Estimated by a model fitted to DFT

Crystal, Symmetry, Case, Method, Result
zinc-blende InP, -, Pd atom at an interstitial site carrying total charge +1, estimated r2SCAN, energy barrier for diffusion (excluding formation) 0.53 eV
3C-SiC, -, Si-site Mo with an adjacent Si vacancy with charge +1, ML-r2SCAN, diffusion barrier 5.62 eV
Si, Fd-3m, "vacancy-mediated antimony diffusion, diamond-cubic, on Si's site, paired with a vacancy of Si, charge 0", ML-predicted HSE06, migration enthalpy 1.49 eV
TiO2, P42/mnm, "vacancy-mediated arsenic diffusion, rutile, on O's site, paired with a vacancy of O, charge -1", surrogate r2SCAN, migration barrier 2.57 eV
Y3Al5O12, -, "Ru in interstitial configuration in charge state +1, garnet", ML-predicted r2SCAN, rate-limiting migration barrier 0.94 eV
Al2O3, C2/m, "Ta in interstitial configuration with charge +4, θ-phase", ML-estimated r2SCAN, energy barrier for diffusion (excluding formation) 1.72 eV
ZrO2, P21/c, "As interstitial with charge +3, monoclinic", surrogate HSE06, kinetic barrier to long-range diffusion 3.04 eV
GaSb, F-43m, "Au migration by the interstitial mechanism, zinc-blende, charge -1", ML-predicted r2SCAN, rate-limiting migration barrier 0.72 eV
BeO, P63mc, "+2 state of interstitially diffusing Ru, wurtzite", ML-estimated r2SCAN, kinetic barrier to long-range diffusion 2.63 eV
GaN, P63mc, "+4 state of Mo_int, wurtzite", estimated HSE06, diffusion barrier 1.78 eV
CdTe, -, "0 state of vacancy-mediated Zr_Cd (V_Cd partner), zinc-blende", ML-predicted r2SCAN, kinetic barrier to long-range diffusion 1.33 eV
MgO, Fm-3m, "P hopping via vacancies, rock-salt, on Mg's site, paired with a vacancy of Mg, charge +1", estimated r2SCAN, energy barrier for diffusion (excluding formation) 3.15 eV